Machine-learning estimates, not calculations

crystal & theory & remark & interfacial work of separation [J m⁻²] \\
\hline
Fm-3m LaBi(100) on P21/c HfO2(11-1) & ML-r2SCAN+rVV10 & this method failed a lab check: work of separation & 0.8 \\
film of Pb (100) on CaGe$_2$O$_5$ (100) & ML-r2SCAN+rVV10 & this method failed a lab check: work of separation & 0.47 \\
M′-fergusonite-structured YTaO$_4$ (010) with a Sc (0001) overlayer & ML-r2SCAN+rVV10 & this method failed a lab check: a work of adhesion's change between two substrates & 1.7 \\
film of Pt$_3$Si (10$\bar{1}$) on Ti$_2$GaC (0001) & ML-r2SCAN+rVV10 & - & 4.85 \\
I41md TaAs(001) on P4/nmm WO3(001) & ML-r2SCAN+rVV10 & this method failed a lab check: work of separation & 2.14 \\
film of Fe (110) on Ta$_5$B$_6$ (010) & ML-r2SCAN+rVV10 & - & 6.58 \\
film of LaYO$_3$ (100) on cubic GeTe (110) & ML-r2SCAN+rVV10 & - & 1.01 \\
ruthenium diboride-structured RuB$_2$ (210) with a Fe (110) overlayer & ML-r2SCAN+rVV10 & this method has passed no lab check, and failed one on pairs that react & 3.85 \\
Sn(100) on CeO2(110) (fluorite structure) & ML-r2SCAN+rVV10 & this method failed a lab check: a work of adhesion's change between two substrates & 1.03 \\
film of YPt$_2$ (100) on TmMg (100) & ML-r2SCAN+rVV10 & - & 3.75 \\
film of CdGeAs$_2$ (110) on TiNiSn (110) & ML-r2SCAN+rVV10 & - & 2.5 \\
film of MnAl (001) on ZnAl$_2$Se$_4$ (100) & ML-r2SCAN+rVV10 & this method failed a lab check: work of separation & 1.29 \\
film of ErMg (110) on NdPt$_2$ (100) & ML-r2SCAN+rVV10 & - & 3.17 \\
P-4m2 InGaSb2(100) [zincblende (110)] on C2/c SrAl4O7(001) & ML-r2SCAN+rVV10 & - & 1.08 \\
film of TaIr$_3$ (100) on Hf$_2$Si (211) & ML-r2SCAN+rVV10 & - & 5.66 \\
I4/mmm MoSi2(110) on Pnma Pt2Ge3(100) & ML-r2SCAN+rVV10 & - & 3.05 \\